ML-HSE06+SOC predicts that the interface of InP with InAlAs (In content 62.5%) on a (001) In0.25Ga0.75As substrate (remark: this method failed a lab check) has a barrier height for holes going from InP to In0.625Al0.375As of -0.31 eV.

ML-HSE06+SOC predicts that the interface of GaAsSb (Sb content 62.5%) with AlSb on a (110) In0.41Al0.59As substrate (remark: this method failed a lab check) has a barrier height for holes going from GaAs0.375Sb0.625 to AlSb of 0.07 eV.

ML-HSE06+SOC predicts that the interface of InGaAs (In content 50%) with AlGaAs (Al content 25%) on a (001) GaAs substrate (remark: this method failed a lab check) has a barrier height for holes going from In0.5Ga0.5As to Al0.25Ga0.75As of 0.32 eV.

ML-HSE06+SOC gives the interface of ZnCdTe (Zn content 75%) with GaSb on a (110) GaSb substrate (remark: this method failed a lab check) a barrier height for holes going from Zn0.75Cd0.25Te to GaSb of -0.71 eV.

ML-HSE06+SOC gives the interface of In0.1875Al0.75Ga0.0625N with AlGaN (Al content 56.25%) on a (0001) GaN substrate (remark: this method failed a lab check) a barrier height for holes going from In0.1875Al0.75Ga0.0625N to Al0.5625Ga0.4375N of 0.04 eV.

ML-HSE06+SOC predicts that In0.875Ga0.125As/Hg0.3125Zn0.6875S on InP(110) (remark: this method failed a lab check) has a barrier height for holes going from In0.875Ga0.125As to Hg0.3125Zn0.6875S of 0.98 eV.

ML-HSE06+SOC predicts that In0.5Al0.5As/AlAs0.4375P0.5625 on GaAs0.5Sb0.5(001) (remark: this method failed a lab check) has a barrier height for holes going from In0.5Al0.5As to AlAs0.4375P0.5625 of 0.23 eV.

ML-HSE06+SOC predicts that the interface of InGaAs (In content 12.5%) with GaAsSb (Sb content 68.75%) on a (001) GaAs substrate (remark: this method failed a lab check) has a barrier height for holes going from In0.125Ga0.875As to GaAs0.3125Sb0.6875 of -0.80 eV.

ML-HSE06+SOC gives the interface of In0.625Ga0.375As0.6875P0.3125 with Al0.5Ga0.5As0.125Sb0.875 on a (001) In0.375Al0.625As substrate (remark: this method failed a lab check) a barrier height for holes going from In0.625Ga0.375As0.6875P0.3125 to Al0.5Ga0.5As0.125Sb0.875 of -0.71 eV.

ML-HSE06+SOC gives the interface of GaPSb (Sb content 18.75%) with AlAsP (P content 62.5%) on a (001) AlAs0.375Sb0.625 substrate (remark: this method failed a lab check) a barrier height for holes going from GaP0.8125Sb0.1875 to AlAs0.375P0.625 of 0.66 eV.

ML-HSE06+SOC predicts that the interface of InGaAs (In content 43.75%) with InAlSb (In content 6.25%) on a (001) AlP substrate (remark: this method failed a lab check) has a barrier height for holes going from In0.4375Ga0.5625As to In0.0625Al0.9375Sb of -0.59 eV.

ML-HSE06+SOC predicts that the interface of Ge with SiGe (Ge content 62.5%) on a (001) InP substrate (remark: this method failed a lab check) has a barrier height for holes going from Ge to Si0.375Ge0.625 of 0.21 eV.

ML-HSE06+SOC gives the interface of InP with MgSe on a (001) InP substrate (remark: this method failed a lab check) a barrier height for holes going from InP to MgSe of 1.35 eV.

ML-HSE06+SOC gives the interface of In0.75Ga0.25As0.5625P0.4375 with InAlAs (In content 56.25%) on a (001) GaAs substrate (remark: this method failed a lab check) a barrier height for holes going from In0.75Ga0.25As0.5625P0.4375 to In0.5625Al0.4375As of 0.05 eV.

ML-HSE06+SOC gives Al0.875Ga0.125As0.1875Sb0.8125/In0.75Ga0.25As0.875Sb0.125 on GaSb(110) (remark: this method failed a lab check) a barrier height for holes going from Al0.875Ga0.125As0.1875Sb0.8125 to In0.75Ga0.25As0.875Sb0.125 of 0.02 eV.

ML-HSE06+SOC gives the interface of In0.625Al0.3125Ga0.0625P with ZnSe on a (001) GaAs substrate (remark: this method failed a lab check) a barrier height for holes going from In0.625Al0.3125Ga0.0625P to ZnSe of 0.32 eV.

ML-HSE06+SOC gives the interface of ZnCdSe (Zn content 25%) with AlSb on a (001) GaSb substrate (remark: this method failed a lab check) a barrier height for holes going from Zn0.25Cd0.75Se to AlSb of -1.11 eV.

ML-HSE06+SOC gives the interface of CdSSe (Se content 62.5%) with InAs on a (001) GaSb substrate (remark: this method failed a lab check) a barrier height for holes going from CdS0.375Se0.625 to InAs of -0.89 eV.

ML-HSE06+SOC gives the interface of AlAs with AlGaN (Al content 50%) on a (0001) AlN substrate (remark: this method failed a lab check) a barrier height for holes going from AlAs to Al0.5Ga0.5N of 1.01 eV.

ML-HSE06+SOC gives the interface of InAsP (P content 25%) with AlSb on a (110) InP substrate (remark: this method failed a lab check) a barrier height for holes going from InAs0.75P0.25 to AlSb of -0.45 eV.

ML-HSE06+SOC predicts that In0.4375Ga0.5625As/AlAs0.5625P0.4375 on GaAs(001) (remark: this method failed a lab check) has a barrier height for holes going from In0.4375Ga0.5625As to AlAs0.5625P0.4375 of 0.88 eV.

ML-HSE06+SOC gives Hg0.5625Mg0.4375Se0.1875Te0.8125/MgSe0.3125Te0.6875 on CdTe(001) (remark: this method failed a lab check) a barrier height for holes going from Hg0.5625Mg0.4375Se0.1875Te0.8125 to MgSe0.3125Te0.6875 of 0.61 eV.

ML-HSE06+SOC gives the interface of AlAs with MgSSe (Se content 18.75%) on a (110) Ge substrate (remark: this method failed a lab check) a barrier height for holes going from AlAs to MgS0.8125Se0.1875 of 2.08 eV.

ML-HSE06+SOC predicts that the interface of In0.0625Al0.5625Ga0.375N with In0.25Al0.625Ga0.125N on a (0001) AlN substrate (remark: this method failed a lab check) has a barrier height for holes going from In0.0625Al0.5625Ga0.375N to In0.25Al0.625Ga0.125N of -0.25 eV.